| Formula | Symmetry | Theory | net magnetization [μB/atom] |
|---|---|---|---|
| BaAgN | P42/mmc | ML-r2SCAN+rVV10 | 0.000 |
| Cs9Ba4Sr2Pu2BiO18 | C2/c | ML-r2SCAN+U | 0.077 |
| LaBiSe5S | I4/mcm | ML-r2SCAN | 0.000 |
| Ba6NiPt3S5 | P21/c | ML-r2SCAN | 0.001 |